ML-r2SCAN+rVV10 predicts that 68.4ZnO·26.3In₂O₃·5.3Al₂O₃ glass (remark: a learned potential made the glass) has a density of 6.00 g/cm^3.

ML-r2SCAN meta-GGA gives non-crystalline Ti₈₀B₂₀ (remark: a learned potential made the glass) a density of 4.53 g/cm^3.